Machine-learning estimates, not calculations

cubic LaS(100)/cubic InAs(100) was studied in estimated r2SCAN+rVV10 (remark: this method failed a lab check: work of separation), where its work of separation equals 1.5 J/m². cubic BaZrO3(100)/rhombohedral CuAlO2(01-12) was studied in estimated r2SCAN+rVV10, where its work of separation equals 1.7 J/m². bcc Nb(110)/thortveitite-type In2Si2O7(010) was studied in estimated r2SCAN+rVV10 (remark: this method failed a lab check: work of separation), where its work of separation equals 2.8 J/m². B2 VTc(110)/rhombohedral BiAlO3(11-20) was studied in estimated r2SCAN+rVV10 (remark: this method failed a lab check: work of separation), where its work of separation equals 3.4 J/m². cubic TiC(100)/tetragonal Sr4As2O(001) was studied in estimated r2SCAN+rVV10 (remark: this method failed a lab check: work of separation), where its work of separation equals 0.7 J/m². cubic HfC(100)/tetragonal TlInSe2(100) was studied in estimated r2SCAN+rVV10 (remark: this method failed a lab check: work of separation), where its work of separation equals 0.6 J/m². Within estimated r2SCAN+rVV10, hexagonal Hf3Al3C5(0001)/Heusler Co2MnGe(110) is found to have a work of separation of 3.5 J/m². cubic Cu3Au(100)/1T'-MoTe2(001) was studied in estimated r2SCAN+rVV10, where its work of separation equals 1.3 J/m². CsCl-type PrCd(111)/tetragonal YSi2(001) was studied in estimated r2SCAN+rVV10, where its work of separation equals 2.2 J/m². bcc Li(100)/L21 Co2FeAl(100) was studied in estimated r2SCAN+rVV10, where its work of separation equals 2.5 J/m². Within estimated r2SCAN+rVV10, scheelite CaWO4(001)/Ruddlesden-Popper Ca3Ti2O7(100) is found to have a work of separation of 1.3 J/m². Within estimated r2SCAN+rVV10, orthorhombic Y3Ge5(001)/hexagonal BaAg5(10-10) is found to have a work of separation of 1.5 J/m². Within estimated r2SCAN+rVV10, In(101) on top of Ca-terminated CaTiO3(010) (orthorhombic perovskite type) (remark: this method failed a lab check: a work of adhesion's change between two substrates) is found to have a work of separation of 0.6 J/m². orthorhombic Co2Si(001)/NaTl-type LiGa(110) was studied in estimated r2SCAN+rVV10, where its work of separation equals 2.7 J/m². Y(0001) on top of CaTiO3(001) (orthorhombic perovskite type) was studied in estimated r2SCAN+rVV10 (remark: this method failed a lab check: a work of adhesion's change between two substrates), where its work of separation equals 2.2 J/m². monoclinic Te2O5(10-1)/cubic Mg2Sn(111) was studied in estimated r2SCAN+rVV10, where its work of separation equals 2.4 J/m².